Crystal; Symmetry; Theory; Predicted band gap [eV]
NaGe2N3; P61; ML-r2SCAN; 2.72
C₂₁H₁₅BrOS; P1̄; ML-r2SCAN; 2.58